Calculated results with some random noise added

[approximate DFT (r2SCAN)] AlAs (F-43m), Fe migration by the vacancy mechanism, zinc-blende, on Al's site, paired with a vacancy of Al, charge -3, unpaired electrons: 5: ΔEm for 3D migration = 1.71 eV
[approximate hybrid DFT (HSE06)] monoclinic HfO₂ (#14), barium-tin pair (Ba_{Hf}–Sn_{Hf}) (remark: some electrons of Ba_Hf–Sn_Hf(-4) may be the host's own; the host may rearrange around Ba_Hf–Sn_Hf(-4)): transition level ε(-2/-4) measured from the VBM = 4.28 eV
[approximate DFT (r2SCAN)] corundum Al₂O₃, Gaᵢ migration, 1+ charge state: ΔEm for 3D migration = 2 eV
[approximate hybrid DFT (HSE06)] HfZrO4 (Pc), Mg on Hf's site next to W on Hf's site, an ordered alloy (remark: some electrons of Mg_Hf–W_Hf(-5) may be the host's own; Mg_Hf–W_Hf(-5) may not be converged; some electrons of Mg_Hf–W_Hf(-6) may be the host's own; Mg_Hf–W_Hf(-6) may not be converged): transition level ε(-5/-6) measured from the VBM = 5.56 eV
[approximate hybrid DFT (HSE06)] AlN, diffusion of the Hf_{Al}-Va_{Al} complex, 2- charge state: ΔEm for 3D migration = 2.91 eV
[approximate hybrid DFT (HSE06)] β-Ga₂O₃ (#12), indium-oxygen pair (In_{Ga}–Oᵢ): E_bind for Fermi level at the conduction band minimum (energy released on pairing) = 0.2 eV
[approximate hybrid DFT (HSE06)] InGaZnO4 (P2/m), Li on Zn's site next to N on O's site, an ordered alloy: transition level ε(+3/-1) measured from the VBM = 1.47 eV
[approximate hybrid DFT (HSE06)] rutile (TiO₂), aluminum-niobium pair (Al_{Ti}–Nb_{Ti}) (remark: sensitive to the host's soft mode): transition level ε(+2/+1) measured from the VBM = -0.1 eV